AuNiSc₂ [Amm2] | ML-r²SCAN | interband part of Im ε(ω) at a photon energy of 5 eV 6.42